Estimates for ideal, clean interfaces

According to ML-predicted r2SCAN+rVV10, cubic HoHg(110)/cubic Si(100) (remark: this method failed a lab check: work of separation) has a work of separation of 2.35 J/m².
According to ML-predicted r2SCAN+rVV10, cubic FeNi₃(100)/monoclinic LaVO₄(001) (remark: this method failed a lab check: work of separation) has a work of separation of 1.54 J/m².